Please note that all values here are machine-learned estimates of the indicated method's results, not actual calculations or measurements. Some random noise has been added.

For reference, the ML-r2SCAN relaxed separation work (lower of the values for leaving the impurity on the film or on the substrate) for Nb(110) deposited over a sheet density of 8.5e14 C atoms per cm² on MgO(001) (rock salt structure) (remark: not checked against measurements) is 0.6 J/m2.
ML-r2SCAN puts the segregation energy for the Rh2Sb/Si(110) interface with the Pt interstitial (remark: an idealized interface) at -1.4 eV.
We report the ML-r2SCAN dopant segregation energy (positive if the dopant prefers the semiconductor interior to every interface site) for an extra Sc atom between lattice sites at the interface of SiGe(001) with an overlayer of Ag (fcc) (remark: an idealized interface) as -2.2 eV.
Estimated interface segregation energy for an extra Ru atom between lattice sites at the interface of amorphous Y0.8Al0.2O1.5 on Si(001) (remark: an idealized interface; a learned potential made the glass) (ML-r2SCAN): -0.12 eV.
Entry for Ni at an interstitial site in the first coordination shell of one W atom in place of a host Si atom in Si (remark: all defects neutral): ML-HSE06 pair binding energy = 2.8 eV.
The table lists the ML-HSE06 defect-pair binding energy (all species neutral, positive for attraction) for germanium containing the Ta interstitial and an interstitial Fe atom as nearest neighbours as 1.70 eV.
If you need the minimum segregation energy (interface minus semiconductor interior, at the most favourable site) for the HfGe2/Ge(001) interface with one Te atom in place of a host Ge atom (remark: an idealized interface), ML-r2SCAN gives about -3.24 eV.
Within the ML-HSE06 approximation, the pair binding energy (energy of the isolated neutral defects minus that of the neutral pair) for a vacant O site immediately neighbouring P at a site normally held by Ge in quartz-type GeO2 takes the value about 0.1 eV.
